In2ZrGa4 intermetallic in I4/mmm, no. 139 / ML-r²SCAN / interband ε2 (0.5 eV) 70
Al1 Ca2 Ge1 P1 in P2_1/m, no. 11, at 300 K / ML-r²SCAN / lattice thermal diffusivity 1.5 mm²/s
CrS2 (chromium disulfide) in Fmm2, no. 42 / ML-r2SCAN+rVV10 / estimated least direct gap 0.6 eV
Cs1 F5 Sb1 Tl1 in P3, no. 143 / ML-r²SCAN / r2SCAN gap without the coupling 4.7 eV
I-43d Bi4Ge3O12(100) on P63mc AlN(11-20) / ML-r2SCAN+rVV10 / interface dipole 0.3 eV
AlAs (aluminium arsenide) in F-43m, no. 216, carbon atom occupying an arsenic lattice site (C_As) / ML-DD-RSH-CAM (remark: further charges may be stable) / transition level below conduction band (0/-1) 2.1 eV
Ag2 Cd1 Se1 Si1 Te3 in Cm, no. 8 / ML-r2SCAN + spin-orbit coupling / conduction spin splitting 8 meV
Pb2SF2 in I4/mmm / ML-r2SCAN+rVV10 / isochoric specific heat at 298 K 0.24 J/(g K)